Values estimated by a neural network for real and hypothetical materials (not simulated directly).

With ML-r²SCAN, we obtain for Cu3La5Ca2Se10 (Pnma) an estimated band gap of 0.96 eV.

Calculations on Nb2SrRa3O9 (P63/m) with ML-r²SCAN yield an estimated band gap of 4.12 eV.